# Approximate values from a learned model for possibly hypothetical materials (not calculations)

With ML-HSE06+D3, we obtain for LiGeCl3 (Cmc21) a total magnetic moment per atom of 0.000 Bohr magnetons per atom.
With ML-DFT (r2SCAN), we obtain for Nd₃UO₆Br₃ (P6₃/m, no. 176) an effective electron mass in the c direction of 3.6 m₀.
With ML-r2SCAN+SOC, we obtain for Cs₃AgCr₂O₈ (P-3m1, no. 164) a r2SCAN E_g w/ SOC of 2.59 eV.
With ML-r2SCAN+rVV10 shifted to the HSE06 gap, we obtain for CaSn3S4 (Pm) a threshold energy for direct absorption of 1 per micrometer of 1.05 eV.